Estimated by a model fitted to DFT

When Sb2S3 (101) (Pnma) on a Ge (100) (Fd-3m) substrate is calculated with ML-predicted r²SCAN+rVV10, the separation work is 1.1 J/m².
When I4/mcm Nb5Ge3(211) on P4/nmm InBi(001) is calculated with ML-predicted r²SCAN+rVV10, the separation work is 2 J/m².
When BaO (100) (Fm-3m) on a ZnSe (100) (F-43m) substrate is calculated with ML-predicted r²SCAN+rVV10, the separation work is 1.1 J/m².
We ran ML-predicted r²SCAN+rVV10 on Pm-3m CuAu3(100) on F-43m GaAs(100) (remark: this method failed a lab check: work of separation) and found that its separation work is 2 J/m².